Estimates for ideal, clean interfaces

WC-type ZrTe (101̄0)/tetragonal Cu₂CdSnS₄ (001) was studied in ML-predicted r²SCAN+rVV10 (remark: this method failed a lab check: work of separation), where its work of separation equals 0.53 J/m².

NaTl-type LiGa (110)/cubic LuRh₂ (110) was studied in ML-predicted r²SCAN+rVV10, where its work of separation equals 2.9 J/m².

Cmcm VB(001) on Pnma YCuS2(001) was studied in ML-predicted r²SCAN+rVV10 (remark: this method failed a lab check: work of separation), where its work of separation equals 1.25 J/m².

P63/mmc V2GaC(0001) on Pna21 ZnCl2(100) was studied in ML-predicted r²SCAN+rVV10 (remark: this method failed a lab check: work of separation), where its work of separation equals 2.05 J/m².